Estimates for ideal, clean interfaces

surrogate r2SCAN+rVV10 gives V(100) (Im-3m) deposited on Sr3P4(010) (Fdd2) (remark: this method failed a lab check: work of separation) a work of separation of 2.6 J/m2.

surrogate r2SCAN+rVV10 gives I4/mcm Zr2Ni(110) on Pm-3m VIr3(111) a work of separation of 5.1 J/m2.

surrogate r2SCAN+rVV10 gives ScNbO4(010) (P2/c) deposited on GaN(10-10) (P63mc) a work of separation of 1.9 J/m2.

surrogate r2SCAN+rVV10 gives FeRh(100) (Pm-3m) deposited on Ta(111) (Im-3m) a work of separation of 4.8 J/m2.